InP/HgxCd1−xSe (x = 0.1875) (substrate: InP(001)) | ML-HSE06 + SOC (remark: this method failed a lab check) | ΔE_c (Hg0.1875Cd0.8125Se relative to InP) -0.5 eV
V(110)/SnO2(101) stack | ML-r2SCAN+rVV10 with HSE06 band edges | n-type SBH -0.3 eV
Pt3Ta on amorphous SiO2 | ML-DFT (r2SCAN) (remark: a learned potential made the glass; this method failed a lab check) | gate electrode EWF 4.7 eV
BaNpO3 in Pm-3m, No. 221 | ML-r2SCAN+U+rVV10 | shear elastic modulus 63 GPa
glassy La0.18As0.52S0.3 | ML-DFT (r2SCAN) (remark: a learned potential made the glass) | static k value 20
Ba2SiO4 in P2_1/c, No. 14, point defect Si_i, in the growth environment that most promotes this defect | ML-r2SCAN with HSE06 band edges (remark: further charges may be stable) | defect formation energy with E_F halfway between the VBM and CBM 3.0 eV
monolayer SnS2 on TiSe2 | ML-r2SCAN+rVV10 with HSE06 band edges (remark: this method failed a lab check) | n-type SBH 0.5 eV
amorphous Si38P30B21Te11 oxide | ML-r2SCAN with HSE06's shift (remark: a learned potential made the glass; this method failed a lab check) | estimated Tauc band gap 4.8 eV